# Approximate values from a learned model for possibly hypothetical materials (not calculations)

According to ML-r²SCAN with HSE06's shift, a-Ta0.4Nb0.31Si0.23La0.06O2.325 (remark: a learned potential made the glass; this method failed a lab check) has a predicted optical band gap E_g from the Tauc plot of 4.5 eV.
According to ML-r²SCAN with HSE06's shift, a-Si0.69P0.18Zr0.13O2.09 (remark: a learned potential made the glass; this method failed a lab check) has a predicted optical band gap E_g from the Tauc plot of 6.2 eV.
At the ML-r²SCAN with HSE06's shift level, a-Mg0.32Se0.4S0.28 (remark: a learned potential made the glass; this method failed a lab check) shows a predicted optical band gap E_g from the Tauc plot of 2.6 eV.
At the ML-r²SCAN with HSE06's shift level, a-Hf0.75Ti0.18Y0.07O1.965 (remark: a learned potential made the glass; this method failed a lab check) shows a predicted optical band gap E_g from the Tauc plot of 4.4 eV.
According to ML-r²SCAN with HSE06's shift, a-Hf0.61Si0.16Zn0.15La0.08O1.81 (remark: a learned potential made the glass; this method failed a lab check) has a predicted optical band gap E_g from the Tauc plot of 5.5 eV.
According to ML-r²SCAN with HSE06's shift, amorphous silicon lanthanum phosphorus oxynitride (La/(Si+La+P) = 0.14, P/(Si+La+P) = 0.13, N/(N+O) = 0.43) (remark: a learned potential made the glass; this method failed a lab check) has a predicted optical band gap E_g from the Tauc plot of 5.0 eV.
According to ML-r²SCAN with HSE06's shift, a-Si0.47La0.48Ti0.05O1.76 (remark: a learned potential made the glass; this method failed a lab check) has a predicted optical band gap E_g from the Tauc plot of 5.1 eV.
According to ML-r²SCAN with HSE06's shift, a-Hf0.86Ge0.14O2 (remark: a learned potential made the glass; this method failed a lab check) has a predicted optical band gap E_g from the Tauc plot of 5.3 eV.
At the ML-r²SCAN with HSE06's shift level, amorphous B53Ge47 oxynitride with 7% N (remark: a learned potential made the glass; this method failed a lab check) shows a predicted optical band gap E_g from the Tauc plot of 5.2 eV.
According to ML-r²SCAN with HSE06's shift, amorphous In62Sn25Hf13 oxide (remark: a learned potential made the glass; this method failed a lab check) has a predicted optical band gap E_g from the Tauc plot of 2.5 eV.
According to ML-r²SCAN with HSE06's shift, a-Ag0.14Ge0.24Si0.23Te0.39 (remark: a learned potential made the glass; this method failed a lab check) has a predicted optical band gap E_g from the Tauc plot of 0.4 eV.
According to ML-r²SCAN with HSE06's shift, amorphous Ge53Ta29Y18 oxide (remark: a learned potential made the glass; this method failed a lab check) has a predicted optical band gap E_g from the Tauc plot of 5.0 eV.
According to ML-r²SCAN with HSE06's shift, amorphous aluminum lanthanum oxynitride (La/(Al+La) = 0.27, N/(N+O) = 0.23) (remark: a learned potential made the glass; this method failed a lab check) has a predicted optical band gap E_g from the Tauc plot of 4.5 eV.
According to ML-r²SCAN with HSE06's shift, amorphous Ga47S48Se5 (remark: a learned potential made the glass; this method failed a lab check) has a predicted optical band gap E_g from the Tauc plot of 2.2 eV.
According to ML-r²SCAN with HSE06's shift, amorphous Sb48Ge9S43 (remark: a learned potential made the glass; this method failed a lab check) has a predicted optical band gap E_g from the Tauc plot of 0.7 eV.
At the ML-r²SCAN with HSE06's shift level, a-Hf0.38Sr0.33Si0.29O1.67 (remark: a learned potential made the glass; this method failed a lab check) shows a predicted optical band gap E_g from the Tauc plot of 5.8 eV.
According to ML-r²SCAN with HSE06's shift, a-Ge0.88Zr0.12O2 (remark: a learned potential made the glass; this method failed a lab check) has a predicted optical band gap E_g from the Tauc plot of 5.0 eV.
According to ML-r²SCAN with HSE06's shift, amorphous Al40Se46Te14 (remark: a learned potential made the glass; this method failed a lab check) has a predicted optical band gap E_g from the Tauc plot of 2.1 eV.
At the ML-r²SCAN with HSE06's shift level, amorphous lanthanum aluminum oxynitride (Al/(La+Al) = 0.37, N/(N+O) = 0.05) (remark: a learned potential made the glass; this method failed a lab check) shows a predicted optical band gap E_g from the Tauc plot of 4.4 eV.
At the ML-r²SCAN with HSE06's shift level, a-In0.03Ge0.06Te0.23Se0.68 (remark: a learned potential made the glass; this method failed a lab check) shows a predicted optical band gap E_g from the Tauc plot of 1.0 eV.
According to ML-r²SCAN with HSE06's shift, amorphous silicon tantalum aluminum oxynitride (Ta/(Si+Ta+Al) = 0.37, Al/(Si+Ta+Al) = 0.08, N/(N+O) = 0.22) (remark: a learned potential made the glass; this method failed a lab check) has a predicted optical band gap E_g from the Tauc plot of 4.0 eV.
According to ML-r²SCAN with HSE06's shift, amorphous Ta57Te43 oxide (remark: a learned potential made the glass; this method failed a lab check) has a predicted optical band gap E_g from the Tauc plot of 4.0 eV.
According to ML-r²SCAN with HSE06's shift, amorphous silicon strontium oxynitride (Sr/(Si+Sr) = 0.15, N/(N+O) = 0.5) (remark: a learned potential made the glass; this method failed a lab check) has a predicted optical band gap E_g from the Tauc plot of 5.0 eV.
At the ML-r²SCAN with HSE06's shift level, amorphous Ta66Ti19Ge15 oxide (remark: a learned potential made the glass; this method failed a lab check) shows a predicted optical band gap E_g from the Tauc plot of 4.5 eV.